## TlGdNb2O8 (I-4)
ML-r2SCAN results
formation energy: -2.71 eV/atom

## VRu3 (Pmmm)
ML-r2SCAN results
formation energy: -0.07 eV/atom

## amorphous As75Mg11Sr10Al4 oxide
ML-HSE06 results
remark: a learned potential made the glass
predicted gap with tail states: 4.43 eV

## Mn3CuSbPdSe6 (P212121)
ML-r2SCAN+rVV10 results
mean lattice thermal conductivity with one isotope of each element at 300 K by the Boltzmann equation in r2SCAN: 1.08 W/(m K)